Machine-learning estimates, not calculations

{"compound": "Cu2O", "space_group": "Pn-3m", "system": "C on Cu's site next to Na on Cu's site", "method": "ML-predicted DFT-HSE06", "E_bind for C_{Cu}⁺ + Na_{Cu}⁰ → (C_{Cu}–Na_{Cu})⁺ (energy cost of separating the pair) [eV]": 0.55}
{"compound": "monoclinic hafnium dioxide", "system": "N_{O}-Sc_{Hf}", "method": "ML-estimated DFT-HSE06", "E_bind for N_{O}⁵⁺ + Sc_{Hf}⁰ → (N_{O}–Sc_{Hf})⁵⁺ (energy cost of separating the pair) [eV]": 1.49}
{"compound": "zinc telluride", "system": "Snᵢ migration, q = 0", "method": "ML-predicted DFT-r2SCAN", "migration barrier [eV]": 0.67}
{"compound": "sapphire (aluminium oxide)", "system": "Sc_{Al}-V_{O}", "method": "ML-DFT-HSE06", "E_bind for Sc_{Al}⁻ + V_{O}²⁻ → (Sc_{Al}–V_{O})³⁻ (energy cost of separating the pair) [eV]": 2.02}
{"compound": "beta-gallia", "system": "As_{Ga}-Sn_{Ga}", "method": "surrogate DFT-HSE06", "E_bind for Fermi level at the conduction band minimum (energy cost of separating the pair) [eV]": 0.05}
{"compound": "α-quartz silicon(IV) oxide", "system": "B_{Si}-Be_{Si}", "method": "ML-DFT-HSE06", "E_bind for B_{Si}⁰ + Be_{Si}⁰ → (B_{Si}–Be_{Si})⁰ (energy cost of separating the pair) [eV]": 1.76}
{"compound": "C-type yttrium(III) oxide", "system": "F_{O}-Mo_{Y}", "method": "estimated DFT-HSE06", "E_bind for Fermi level at the conduction band minimum (energy cost of separating the pair) [eV]": 0.52}
{"compound": "hafnium zirconate", "space_group": "Pc, monoclinic", "system": "Li_{Hf}-Fᵢ, alloy in an ordered configuration", "method": "ML-DFT-HSE06", "E_bind for Li_{Hf}⁻ + Fᵢ⁰ → (Li_{Hf}–Fᵢ)⁻ (energy cost of separating the pair) [eV]": 1.66}